Estimates for ideal, clean interfaces

With ML-estimated r2SCAN+rVV10, we obtain for the F-43m AlSb(100)/P6_3/mmc MoTe2(0001) interface an interfacial work of separation of 0.3 J m⁻². Calculations on the Fm-3m SrO(100)/Cmcm CaPtO3(110) interface with ML-estimated r2SCAN+rVV10 yield an interfacial work of separation of 1.1 J m⁻². Calculations on the Aem2 Bi2TeO5(100)/F-43m ZnS(100) interface with ML-estimated r2SCAN+rVV10 yield an interfacial work of separation of 0.7 J m⁻². Calculations on Ag(001) on MoO2(010) with ML-estimated r2SCAN+rVV10 (remark: this method has passed no lab check, and failed one on pairs that react) yield an interfacial work of separation of 0.8 J m⁻². With ML-estimated r2SCAN+rVV10, we obtain for the Pnma SrSnO3(001)/Fm-3m BaO(100) interface an interfacial work of separation of 0.7 J m⁻². With ML-estimated r2SCAN+rVV10, we obtain for the I4_1/amd YSi2(101)/Pbca ZnSb(001) interface (remark: this method failed a lab check: work of separation) an interfacial work of separation of 1.2 J m⁻². Calculations on the Pm-3m BaNbO3(100)/I4mm BaSrTi2O6(110) [perovskite (100)] interface with ML-estimated r2SCAN+rVV10 (remark: this method failed a lab check: work of separation) yield an interfacial work of separation of 3 J m⁻². Calculations on the P6_3/mmc WS2(0001)/P2_1/c LaTaO4(001) interface with ML-estimated r2SCAN+rVV10 yield an interfacial work of separation of 0.4 J m⁻². With ML-estimated r2SCAN+rVV10, we obtain for the P4/mmm FePt(101)/Pm-3n V3Sn(111) interface an interfacial work of separation of 4.2 J m⁻². With ML-estimated r2SCAN+rVV10, we obtain for the Pnma NiSi(001)/Pnma MoGe2(101) interface an interfacial work of separation of 3.3 J m⁻². Calculations on the Fddd TiSi2(010)/I4_1/amd WB(001) interface with ML-estimated r2SCAN+rVV10 yield an interfacial work of separation of 3.3 J m⁻². With ML-estimated r2SCAN+rVV10, we obtain for the Fd-3m Ge(100)/F-43m YNiBi(100) interface an interfacial work of separation of 1.8 J m⁻². With ML-estimated r2SCAN+rVV10, we obtain for the Pm-3m TiRu(111)/Pm-3m TmMg(100) interface an interfacial work of separation of 4 J m⁻². Calculations on the I4/mmm Y2BiO2(001)/Pm-3n Mo3Ga(100) interface with ML-estimated r2SCAN+rVV10 yield an interfacial work of separation of 2.7 J m⁻². Calculations on the Fm-3m LuS(100)/Cmc2_1 Bi2SiO5(110) interface with ML-estimated r2SCAN+rVV10 (remark: this method failed a lab check: work of separation) yield an interfacial work of separation of 1.7 J m⁻². With ML-estimated r2SCAN+rVV10, we obtain for the P6_3/mmc AlTi4N3(0001)/Pm-3m LaZn(110) interface an interfacial work of separation of 2.9 J m⁻².